At the ML-r2SCAN+rVV10 level, Si(SeCN)2 (P-1) shows a vibrational contribution to the free energy at 298 K of 49 meV atom⁻¹.